ML estimates for possibly hypothetical materials

compound & symmetry & method & hole effective mass [mₑ] \\
\hline
BaAu2S4 & Pmmn & ML-r²SCAN & 1.47 \\
C$_{13}$H$_{16}$AgBrN$_{2}$ & #2 & ML-r2SCAN+rVV10 & 7.6 \\